Calculated results with some random noise added

Formula, Symmetry, System, Theory, Binding energy at E_F = the conduction band's bottom [eV]
HfO2, Pca21, F at an O site beside an Al atom occupying a Hf site, approximate HSE06, 0.24